# ML estimates for real and hypothetical materials (not calculations)

monoclinic Tl2Th3Zn6 (C2/m, monoclinic)
functional: ML-DFT (r2SCAN)
phonon-limited resistivity at 300 K: 79 μΩ cm

monoclinic Hg3Sb5As5Os2 (Pm, monoclinic)
functional: ML-DFT (r2SCAN)
phonon-limited resistivity at 300 K: 112 μΩ cm

rhombohedral Ni3Mo2N4 (R-3m, rhombohedral)
functional: ML-DFT (r2SCAN)
phonon-limited resistivity at 300 K: 36.1 μΩ cm

cubic ScRh (Pm-3m, cubic)
functional: ML-DFT-PBEsol
phonon-limited resistivity at 300 K: 4.04 μΩ cm